Approximate values: calculated results with some random noise added.

For the orthorhombic GeS(100)/cubic TlBr(110) interface, the approximate r2SCAN+rVV10 with HSE06 band edges conduction offset (film less substrate) is 1.1 eV.
Our approximate PBE0 estimate of the transition level below conduction band (-2/-4) for $\mathrm{F_{O}}$-$\mathrm{V_{Sc}}$ in cubic scandium oxide (Ia$\bar{3}$) (remark: at or just beyond a band edge in HSE06) is 0.11 eV.
Turning to Be on C's site next to Sn on C's site in C (Fd-3m), the approximate HSE06 binding energy (positive if they attract) (Be_C(-2) + Sn_C(0) → Be_C–Sn_C(-2)) amounts to -1.1 eV.
In this work, the segregation energy (from the interior of In0.5Al0.5P) for Cu as an interstitial at the interface of In0.5Al0.5P on In0.5Ga0.5P(001) (1.55×10¹⁴ per cm²) at the approximate r²SCAN level is about 0.0 eV.
Checked the approximate HSE06 binding energy (positive if they attract) (between neutral defects) for $\mathrm{Na_{Zn}}$-$\mathrm{V_{Zn}}$ in zinc-blende ZnS (remark: the host may rearrange around Na_Zn–v_Zn(0); Na_Zn–v_Zn can rearrange into a lower defect) and got 1.0 eV.
Modelling a WS$_2$/SbI$_3$ heterobilayer (remark: this method failed a lab check: barrier for holes) with approximate r2SCAN+rVV10 with HSE06 band edges, one finds that the hole barrier from the lower sheet into the upper is about -0.67 eV.
This section concerns $\mathrm{Sc_{Zr}}$-$\mathrm{Y_{Zr}}$ in monoclinic zirconia (P2$_1$/c) (remark: the host may rearrange around Sc_Zr–Y_Zr(0)), whose transition level above valence band (0/-2) in approximate r²SCAN is 0.20 eV.
For Cu in an interfacial interstitial site of the Ge-on-Si(001) heterostructure (1.69·10¹⁴ at./cm²) (remark: another sort of site lies lower), the approximate HSE06 partition energy (inside Ge less inside Si) is 0.4 eV.
System: Se substituting for As or P at the In$_{0.5}$Ga$_{0.5}$As/InP(001) interface (0.72·10¹⁴ at./cm²); functional: approximate r²SCAN; segregation energy (from the interior of InP): -0.02 eV.
The approximate r2SCAN+rVV10 data give the unrelaxed work of separation for single-layer PbI$_2$ contacted by W(111) as 0.62 J/m².
The approximate r²SCAN number for the lowest energy found relative to the nearest pair (charge +2, 4.14 Å apart) of $\mathrm{F_{O}}$-$\mathrm{Si_{Al}}$ in rhombohedral lanthanum aluminate is about -0.14 eV.
With approximate LDA (VASP, on a learned potential's structure), the segregation energy per defect for a Σ9(114) grain boundary in Mo with O for its tight atom is -1.9 eV.
System: Sb_Ge or Sb_Si at the Ge/Si(111) interface (1.95·10¹⁴ at./cm²); functional: approximate r²SCAN; segregation energy (from the interior of Ge): -0.2 eV.
For $\mathrm{B_{C}}$-$\mathrm{Si_{C}}$ in 4H-silicon carbide (P6$_3$mc), the transition level above valence band (0/-1) at the approximate r²SCAN level of theory is about 1.11 eV.
